{"compound": "F-43m InSb(110) on Pbam Bi2Al4O9(010)", "method": "ML-r2SCAN+rVV10 with HSE06 band edges", "VBM of InSb relative to Bi2Al4O9 [eV]": 2.63}
{"compound": "FeLiCa2O3S", "space_group": "P4/nmm, tetragonal", "method": "ML-r2SCAN", "effective mass of electrons [m_e]": 18.9}
{"compound": "CrPbO5", "space_group": "P2_1/c, monoclinic", "system": "interstitial H", "method": "ML-r2SCAN with HSE06 band edges", "remark": "further charges may be stable", "donor level (+/0) above E_v [eV]": 2.08}
{"compound": "Sn2AgSc", "space_group": "P4/mmm, tetragonal", "method": "ML-r2SCAN", "ΔE_f [eV per atom]": -0.30}
{"compound": "In0.875Al0.125As0.125P0.875/InAlAs (In content 62.5%) interface, strained to InP (001)", "method": "ML-HSE06 with spin–orbit coupling", "remark": "this method failed a lab check", "VBM of In0.875Al0.125As0.125P0.875 relative to In0.625Al0.375As [eV]": -0.27}
{"compound": "NbZn2LaN4", "space_group": "Pmn2_1, orthorhombic", "system": "vacant N site", "method": "ML-DD-RSH-CAM", "remark": "further charges may be stable", "acceptor level (0/-) above E_v [eV]": 2.98}
{"compound": "Au3In/InAlP2(001) Schottky junction", "method": "ML-r2SCAN with HSE06 band edges", "remark": "this method failed a lab check", "n-type SBH [eV]": 1.34}
{"compound": "Hg2Si2SbP3", "space_group": "C2, monoclinic", "system": "at 300 K", "method": "ML-r2SCAN+rVV10", "isotopically pure lattice thermal conductivity [W m-1 K-1]": 1.55}
{"compound": "CdNi3Ge2", "space_group": "P6/mmm, hexagonal", "method": "ML-r2SCAN", "ΔE_f [eV per atom]": -0.18}
{"compound": "melt-quenched amorphous La28.2Hf18O4.3N49.4", "method": "ML-r2SCAN with HSE06's shift", "remark": "a learned potential made the glass; this method failed a lab check", "predicted optical band gap (Tauc) [eV]": 2.71}
{"compound": "V3N2", "space_group": "Cmcm, orthorhombic", "method": "ML-r2SCAN+rVV10", "predicted band gap E_g [eV]": 0.00}
{"compound": "CuMoInGaO4", "space_group": "P21/m", "method": "ML-r2SCAN", "clamped-ion permittivity ε_∞ computed with the r2SCAN functional": 7.34}
{"compound": "Co4Ni8Na3KO16", "space_group": "Cmmm, orthorhombic", "method": "ML-r2SCAN+U and HSE06", "ion-clamped dielectric constant": 4.85}
{"compound": "yttrium aluminum monoclinic (Y4Al2O9)", "space_group": "P2_1/c, monoclinic", "method": "ML-r2SCAN", "remark": "without LO-TO splitting", "highest Γ-point phonon frequency [cm⁻¹]": 902}
{"compound": "Sr6Mg2Al12Ga15Ag", "space_group": "I-4m2", "method": "ML-r2SCAN", "ΔE_f [eV per atom]": -0.33}
{"compound": "Ag4SO4W", "space_group": "P2_13, cubic", "system": "neutral vacant O site, O-rich", "method": "ML-r2SCAN", "formation enthalpy [eV]": 3.19}